Rough figures, taken from calculations and perturbed at random

crystal; space group; case; theory; result
polar orthorhombic HfO2; -; Ti_Hf substitution beside Si replacing a Hf atom; approximate HSE06; energy released by the reaction Si_Hf(0) + Ti_Hf(-1) → Si_Hf–Ti_Hf(-1) 0.56 eV
β-Ga2O3; -; In on Ga's site next to Zn on Ga's site; approximate HSE06; binding energy, neutral complex from neutral partners 0.03 eV
4H-SiC; P63mc; B on C's site next to S on C's site; approximate HSE06; thermodynamic 0/-1 level above the valence band 3.13 eV